Machine-learning estimates, not calculations

ML-HSE06 gives Ti in place of one Hf atom next to interstitial Na in monoclinic HfO2 a binding energy associated with Ti_Hf(-2) + Na_i(+1) → Ti_Hf–Na_i(-1) of 1.12 eV.